Learned estimates of DFT results (not simulated directly):

ML-HSE06 hybrid DFT run on K2Ti6Se13 (C2/m) finished: electronic part of the relative permittivity (ε_el) = 11
ML-r2SCANh run on HgSnMoO6 (Pbcn) finished: electronic part of the relative permittivity (ε_el) = 5.0
ML-r2SCAN and HSE06 run on CdZnPdO4 (Imma) finished: electronic part of the relative permittivity (ε_el) = 5.6
ML-r2SCANh run on SrSc2(SeO3)4 (P-1) finished: electronic part of the relative permittivity (ε_el) = 3.2